Machine-learning estimates, not calculations

Pm-3m LiTl(100) on Pm-3m HoMg(100) by ML-estimated r²SCAN+rVV10 -> W_sep 1.92 J m⁻²
orthorhombic NiSb2(110) grown on tetragonal Nb4O5(100) by ML-estimated r²SCAN+rVV10 -> W_sep 2.65 J m⁻²
cubic VTc(110) grown on hexagonal Ti(10-10) by ML-estimated r²SCAN+rVV10 -> W_sep 4.88 J m⁻²
tetragonal TaO2(100) grown on tetragonal Ti3Ge(101) by ML-estimated r²SCAN+rVV10 -> W_sep 2.68 J m⁻²
hexagonal NbB2(10-11) grown on cubic MgO(100) by ML-estimated r²SCAN+rVV10 (remark: this method failed a lab check: work of separation) -> W_sep 0.86 J m⁻²
Cmcm Hf3AlN(001) on Im-3m V(100) by ML-estimated r²SCAN+rVV10 -> W_sep 3.79 J m⁻²
cubic ZrB12(111) grown on cubic ZrMo2(111) by ML-estimated r²SCAN+rVV10 -> W_sep 7.46 J m⁻²
monoclinic Sr2B2O5(001) grown on cubic ZnS(110) by ML-estimated r²SCAN+rVV10 -> W_sep 1.1 J m⁻²